Properties predicted by machine learning for materials that may not exist:

[ML-r2SCAN+rVV10] C12H8ZnN10S2 (space group Aea2, no. 41): Poisson's ratio = 0.310
[ML-r2SCAN] MgB4O6F2 (space group P-1): Poisson's ratio = 0.211
[ML-r2SCAN] Zr5In3B (space group P63/mcm, no. 193): Poisson's ratio = 0.237
[ML-r2SCAN] La9Mg5Cu2Pt2 (space group C2, no. 5): Poisson's ratio = 0.324